Neural-network predictions (not simulated directly)

Calculations on GaMo4O5 (R-3m) with ML-r2SCAN meta-GGA yield an E_f of -1.5 eV per atom.